SrFeSbO5 [P-1]
functional: ML-r²SCAN
static k value: 11.9